A fitted model's guesses (not calculations):

| Compound | Symmetry | Case | Method | Remark | EA [eV] |
|---|---|---|---|---|---|
| Pb2FeSe4 | #12 | (010) facet, from the bulk band edges | ML-hybrid DFT (HSE06) | - | 4.18 |
| BCO | C2/m | (010) surface, from the bulk band edges | ML-DFT (r2SCAN) | - | 4.15 |
| ZnBeTe2 | P3m1 | (11-21) surface, from the bulk band edges | ML-hybrid DFT (HSE06) | - | 2.91 |
| HoAs2 | #14 | (10-2) facet, from the bulk band edges | ML-hybrid DFT (HSE06) | 4f levels left out | 4.00 |
| TeF4 | #76 | (210) facet, from the bulk band edges | ML-hybrid DFT (HSE06) | - | 3.11 |
| NbLiN2 | #122 | (001) facet, from the bulk band edges | ML-hybrid DFT (HSE06) | - | 2.87 |
| Sn3TaFrC2O4F10 | #160 | (10-14) facet, from the bulk band edges | ML-r2SCAN+rVV10 | - | 2.64 |
| ScTiTaO6 | P-31c | (0001) surface, from the bulk band edges | ML-hybrid DFT (HSE06) | - | 4.33 |